Approximate values: calculated results with some random noise added.

Checked the approximate r2SCAN meta-GGA (-2/-4) defect level above the top of the valence band for a defect pair of substitutional P on the Si site and substitutional P on the Si site in sinoite (Si2N2O) (remark: some electrons of P_Si–P_Si(-4) may be the host's own; P_Si–P_Si(-4) may not be converged) and got about 5.6 eV.
Our approximate r2SCAN meta-GGA estimate of the (+2/+1) defect level above the top of the valence band for a defect pair of an O monovacancy and substitutional Al on the Ti site in anatase TiO2 (I41/amd, #141) is -0.60 eV.
Approximate r2SCAN meta-GGA predicts the (+6/+4) defect level above the top of the valence band for a defect pair of substitutional Y on the Hf site and substitutional N on the O site in monoclinic ordered Hf0.5Zr0.5O2 (Pc, #7, ordered alloy) (remark: the host may rearrange around N_O–Y_Hf(+6); N_O–Y_Hf(+6) may not be converged; the host may rearrange around N_O–Y_Hf(+4); N_O–Y_Hf(+4) may not be converged) to be about 0.09 eV.
The (+1/-1) defect level above the top of the valence band obtained with approximate r2SCAN meta-GGA for a defect pair of a Zn monovacancy and substitutional P on the Te site in cubic ZnTe (F-43m, #216) (remark: the host may rearrange around P_Te–v_Zn(+1); P_Te–v_Zn can rearrange into a lower defect) is 0.26 eV.
For Al on Ga's site next to interstitial F in InGaZnO4 (P2/m, an ordered alloy) (remark: Al_Ga–F_i(+1) can rearrange into a lower defect; Al_Ga–F_i can rearrange into a lower defect), the approximate HSE06 hybrid DFT (+1/0) defect level above the top of the valence band is about 0.50 eV.
Within the approximate r2SCAN meta-GGA approximation, the (0/-1) defect level above the top of the valence band for a defect pair of substitutional N on the S site and substitutional Mo on the W site in tungstenite (WS2) (P63/mmc, #194) takes the value 0.5 eV.
For a defect pair of an Al monovacancy and substitutional Ca on the La site in rhombohedral perovskite LaAlO3 (remark: the host may rearrange around Ca_La–v_Al(0)), the (0/-4) defect level above the top of the valence band at the approximate HSE06 hybrid DFT level of theory is 1.80 eV.
